| Formula | Theory | Remark | Predicted Tauc gap [eV] |
|---|---|---|---|
| amorphous Zn18Te59Se23 | ML-r²SCAN with HSE06's shift | a learned potential made the glass; this method failed a lab check | 0.7 |
| amorphous ScSiOx (Sc:Si = 67:33) | ML-r²SCAN with HSE06's shift | a learned potential made the glass; this method failed a lab check | 5.8 |
| amorphous AlBaSiOx (Al:Ba:Si = 81:10:9) | ML-r²SCAN with HSE06's shift | a learned potential made the glass; this method failed a lab check | 5.8 |
| amorphous Sb44As18Se38 | ML-r²SCAN with HSE06's shift | a learned potential made the glass; this method failed a lab check | 0.7 |
| amorphous Si-B-O-N (cation ratio Si:B = 96:4, N/(N+O) = 0.5) | ML-r²SCAN with HSE06's shift | a learned potential made the glass; this method failed a lab check | 5.1 |
| amorphous TaBiOx (Ta:Bi = 91:9) | ML-r²SCAN with HSE06's shift | a learned potential made the glass; this method failed a lab check | 4.5 |
| amorphous AlYHfOx (Al:Y:Hf = 42:39:19) | ML-r²SCAN with HSE06's shift | a learned potential made the glass; this method failed a lab check | 5.7 |
| amorphous LaTiBaOx (La:Ti:Ba = 49:39:12) | ML-r²SCAN with HSE06's shift | a learned potential made the glass; this method failed a lab check | 4.7 |
| amorphous LaTiTaOx (La:Ti:Ta = 59:23:18) | ML-r²SCAN with HSE06's shift | a learned potential made the glass; this method failed a lab check | 4.7 |
| amorphous Zr81Sr19 oxynitride with 13% N | ML-r²SCAN with HSE06's shift | a learned potential made the glass; this method failed a lab check | 3.9 |
| amorphous LaPbNbOx (La:Pb:Nb = 40:31:29) | ML-r²SCAN with HSE06's shift | a learned potential made the glass; this method failed a lab check | 3.6 |
| amorphous As–Sb–Te–Se (19 at.% As, 20 at.% Sb, 46 at.% Te and 15 at.% Se) | ML-r²SCAN with HSE06's shift | a learned potential made the glass; this method failed a lab check | 0.8 |
| amorphous Sb15Te72Se13 | ML-r²SCAN with HSE06's shift | a learned potential made the glass; this method failed a lab check | 0.5 |
| amorphous SiBSrOx (Si:B:Sr = 44:35:21) | ML-r²SCAN with HSE06's shift | a learned potential made the glass; this method failed a lab check | 6.8 |
| amorphous NbAlOx (Nb:Al = 82:18) | ML-r²SCAN with HSE06's shift | a learned potential made the glass; this method failed a lab check | 4.2 |
| amorphous Lu63Hf19Ta18 oxynitride with 50% N | ML-r²SCAN with HSE06's shift | a learned potential made the glass; this method failed a lab check | 3.2 |
| amorphous Ge36Si19Se19Sr26 | ML-r²SCAN with HSE06's shift | a learned potential made the glass; this method failed a lab check | 1.3 |
| amorphous Sb–Se–S (28 at.% Sb, 43 at.% Se and 29 at.% S) | ML-r²SCAN with HSE06's shift | a learned potential made the glass; this method failed a lab check | 1.3 |
| amorphous As–Sb–Se–S (8 at.% As, 41 at.% Sb, 34 at.% Se and 17 at.% S) | ML-r²SCAN with HSE06's shift | a learned potential made the glass; this method failed a lab check | 1.2 |
| amorphous Ge62Sn19S19 | ML-r²SCAN with HSE06's shift | a learned potential made the glass; this method failed a lab check | 0.4 |
| amorphous In–As–Sb–Te (29 at.% In, 14 at.% As, 13 at.% Sb and 44 at.% Te) | ML-r²SCAN with HSE06's shift | a learned potential made the glass; this method failed a lab check | 0.7 |
| amorphous Si-B-O-N (cation ratio Si:B = 72:28, N/(N+O) = 0.13) | ML-r²SCAN with HSE06's shift | a learned potential made the glass; this method failed a lab check | 6.2 |
| amorphous Sn67Ge22W11 oxide | ML-r²SCAN with HSE06's shift | a learned potential made the glass; this method failed a lab check | 3.1 |
| amorphous TaPbTiOx (Ta:Pb:Ti = 52:30:18) | ML-r²SCAN with HSE06's shift | a learned potential made the glass; this method failed a lab check | 4.1 |
| amorphous Ta64Sr31Si5 oxide | ML-r²SCAN with HSE06's shift | a learned potential made the glass; this method failed a lab check | 4.9 |
| amorphous BiTaSiOx (Bi:Ta:Si = 46:44:10) | ML-r²SCAN with HSE06's shift | a learned potential made the glass; this method failed a lab check | 4.1 |
| amorphous Zn–Te (42 at.% Zn and 58 at.% Te) | ML-r²SCAN with HSE06's shift | a learned potential made the glass; this method failed a lab check | 1.4 |
| amorphous Sn63Se25Te12 | ML-r²SCAN with HSE06's shift | a learned potential made the glass; this method failed a lab check | 0.3 |
| amorphous Ge–As–Te (51 at.% Ge, 21 at.% As and 28 at.% Te) | ML-r²SCAN with HSE06's shift | a learned potential made the glass; this method failed a lab check | 0.4 |
| amorphous Ta–Sr–Ag–Se (35 at.% Ta, 26 at.% Sr, 7 at.% Ag and 32 at.% Se) | ML-r²SCAN with HSE06's shift | a learned potential made the glass; this method failed a lab check | 2.2 |
| amorphous AlNaOx (Al:Na = 86:14) | ML-r²SCAN with HSE06's shift | a learned potential made the glass; this method failed a lab check | 5.3 |
| amorphous HfLaAlSiOx (Hf:La:Al:Si = 53:20:17:10) | ML-r²SCAN with HSE06's shift | a learned potential made the glass; this method failed a lab check | 5.7 |